ML estimates for materials that may not exist:

compound  symmetry  system  functional  remark  formation energy at the VBM for charge state -1 [eV]
Ba3O9Sc4  R-3m, #166  Y atom occupying a Ba lattice site, Δμ at the growth limit of lowest defect ΔHf  ML-r2SCAN with HSE06 band edges  further charges may be stable  6.10